* (103) Ta$_{4}$Nb$_{2}$RhSe$_{2}$ surface in I4/mmm: ML-rev-vdW-DF2 vacuum work function 4.00 eV
* Y2Al2B6O15 in Pmn21: ML-DFT-r2SCAN average electron effective mass 1.65 m_0
* amorphous 75.4Nb$_{2}$O$_{5}$–24.6HfO$_{2}$ (mol%): ML-DFT-r2SCAN (remark: a learned potential made the glass) static relative permittivity 22.4
* leiteite ZnAs$_{2}$O$_{4}$, interstitial hydrogen atom ($\mathrm{H_{i}}$): ML-DD-RSH-CAM (remark: further charges may be stable) transition level ε(0/1-) measured from the VBM 4.51 eV
* CaPdNbGe in P4/nmm: ML-DFT-r2SCAN plasma energy 3.43 eV
* GaAs/AlSb$_{0.3125}$As$_{0.6875}$, pseudomorphic on GaAs(001): ML-HSE06+SOC (remark: this method failed a lab check) barrier height for holes going from GaAs to AlAs$_{0.6875}$Sb$_{0.3125}$ -0.04 eV
* a-Zr$_{0.7}$Y$_{0.3}$O$_{1.511}$N$_{0.226}$: ML-r²SCAN+rVV10 (remark: a learned potential made the glass) volumetric mass density 5.39 g/cm³
* NaEuNiH$_{6}$ in F$\bar{4}$3m: ML-DFT-r2SCAN estimated bandgap energy 0.00 eV